Neural-network predictions (not calculations).

When the (101) face of NaY2AgS4 [Imma] (from the bulk band edges) is calculated with ML-hybrid DFT (HSE06), the ionization potential is 5.32 eV. When Ca2La2O5 [P-3] is calculated with ML-DFT (r2SCAN), the mean electron effective mass is 1.44 electron masses.